A machine-learned model estimated all of the following values to approximate the stated functional; they are not calculations or measurements. Some random noise has been added.

With the ML-estimated DFT-HSE06 functional, the complex binding energy (positive means attraction) for neutral defects for the Na–Ni complex (Na_{i}–Ni_{i}) in α-Ge works out to 1.1 eV.
If you need the pair binding energy for neutral defects (positive = bound) for the C–Hf complex (C_{i}–Hf_{Ge}) in zinc-blende Si0.5Ge0.5 (an ordered alloy), ML-estimated DFT-HSE06 gives about 2.7 eV.
Method: ML-estimated DFT-HSE06; property: binding energy of the added interstitial; structure: the silver interstitial trapped by the vacancy-centred P4V cluster in germanium (remark: all defects neutral); value: about 3.7 eV.
The ML-estimated DFT-HSE06 functional places the binding energy (positive if they attract) (between neutral defects) for an O interstitial next to Mn at a substitutional site in α-Ge at 1.0 eV.
The predicted E_bind (neutral defects, energy released on pairing) for a pair made of a substitutional Se dopant and Ti in an interstitial position in diamond cubic Si (No. 227), using ML-estimated DFT-HSE06, is 0.8 eV.
Within the ML-estimated DFT-HSE06 approximation, the binding energy of the added interstitial for an interstitial oxygen atom trapped by a vacancy whose nearest neighbours include four As in diamond-cubic Ge (remark: all defects neutral) takes the value 0.5 eV.
The short answer is that the ML-estimated DFT-HSE06 interstitial trapping energy (energy before capture minus energy after, neutral charge states throughout) for a vacancy whose nearest neighbours include one S in silicon-I after capturing hafnium at an interstitial site is 2.81 eV.
The value we adopt for the ML-estimated DFT-HSE06 binding energy (positive if they attract) (between neutral defects) of an In–Re defect pair (In_Ge–Re_Si) in zinc-blende Si0.5Ge0.5 (F-43m, #216, an ordered alloy) is 0.2 eV.
With exchange and correlation described by ML-estimated DFT-HSE06, the interstitial trapping energy (energy before capture minus energy after, neutral charge states throughout) for the complex formed when the nickel interstitial joins a complex of one vacancy and two In on adjoining lattice sites in Si is about 1.9 eV.
The ML-estimated DFT-HSE06 result for the binding energy (positive if they attract) (between neutral defects) of a complex of phosphorus at a substitutional site and vanadium at a substitutional site in diamond-cubic Ge is 1.70 eV.
The total vacancy-dopant binding energy that ML-estimated DFT-HSE06 assigns to the vacancy-dopant cluster Se2ZnV in α-germanium (remark: all defects neutral) is 5.1 eV.
ML-estimated DFT-HSE06 predicts the binding energy E_b (isolated defects minus complex) for neutral pair from neutral constituents for the complex formed by substitutional Li and substitutional Na (Li(Ge)–Na(Ge)) in α-Ge to be 2.34 eV.
